Source of all values: a machine-learned model estimating the named method's output, not calculations or measurements. Some random noise has been added.

For a system consisting of a single Ag interstitial at the junction of Nb3In and Si(111) (remark: an idealized interface), the estimated r2SCAN meta-GGA bulk-to-interface transfer energy (dopant energy at the best interface site minus that in the semiconductor) is -2.3 eV.
Estimated HSE06 hybrid DFT predicts the binding energy (positive if they attract) (between neutral defects) for Re on Si's site next to Ta on Ge's site in zinc-blende SiGe (F-43m, an ordered alloy) to be about 2.5 eV.
If estimated r2SCAN meta-GGA is used for an overlayer of Tl(0001) on TaSi2(10-11) (C40 structure) with 4.1 atoms/nm² of Zr at the buried interface (remark: not checked against measurements), the resulting relaxed separation work is 1.4 J/m2.
The value we adopt for the estimated HSE06 hybrid DFT binding energy (positive if they attract) (between neutral defects) of a defect pair of N on the O site and interstitial Co in magnesium oxide (MgO) is 4.6 eV.
As for an extra Pd atom between lattice sites sitting between the a-Zr0.7La0.3O1.85 film and the Si(001) surface (remark: an idealized interface; a learned potential made the glass), the segregation energy with estimated r2SCAN meta-GGA comes out at -0.66 eV.
Here the E_bind for neutral pair from neutral constituents (positive = bound) for a carbon–hydrogen defect pair (C(Ge)–H(i)) in germanium is given by estimated HSE06 hybrid DFT as 1.5 eV.
Note that the estimated HSE06 hybrid DFT incremental interstitial binding energy for an interstitial Hf atom trapped by the vacancy-dopant cluster Ge4V in diamond cubic silicon (Fd-3m) (remark: all defects neutral) is 3.0 eV.
The predicted interstitial-to-cluster binding energy for a single TeV defect in Si-I after capturing Mo at an interstitial site (remark: all defects neutral), using estimated HSE06 hybrid DFT, is 2.8 eV.
[estimated HSE06 hybrid DFT] The binding energy for neutral defects (positive = bound) for the O-Sc pair (O(Si)–Sc(Si)) in zinc-blende SiGe (F4̄3m, ordered alloy structure) is 2.3 eV.
The table lists the estimated HSE06 hybrid DFT complex binding energy (> 0 is attractive) for neutral pair from neutral constituents for Au at an interstitial site paired with a substitutional Na atom in Si as about 3.7 eV.
For a system consisting of interstitial Pt adjacent to interstitial vanadium in Si, the estimated HSE06 hybrid DFT complex binding energy (energy released on pairing) for neutral pair from neutral constituents is 0.8 eV.
When the Bi-Ba pair (Bi(O)–Ba(Ti)) in tetragonal strontium titanium oxide (I4/mcm) is treated with estimated HSE06 hybrid DFT, the binding energy of the complex (neutral defects, energy released on pairing) is 2.51 eV.
The entry for one Li atom in an interstitial position at the interface of Si(001) with an overlayer of a-Zr0.9Al0.1O1.95 (remark: an idealized interface; a learned potential made the glass) records the estimated r2SCAN meta-GGA segregation energy per atom (most stable interface position minus a position inside the semiconductor) as about -1.48 eV.
In the case of the complex formed by substitutional bismuth and substitutional bismuth in α-Ge, the association energy (neutral defects, energy released on pairing) from estimated HSE06 hybrid DFT is 0.29 eV.
For the Hfᵢ–Ta_Ge center in Ge (germanium), we find the estimated HSE06 hybrid DFT association energy (neutral defects, energy cost of separating the pair) to be about 1.4 eV.
For reference, the estimated r2SCAN meta-GGA interface segregation energy (referenced to the dopant inside the semiconductor, negative if the best interface site attracts it) for an interstitial N atom in the interfacial region of YRh5 (relaxed from COD 1523668)/Si(110) (remark: an idealized interface) is -2.8 eV.
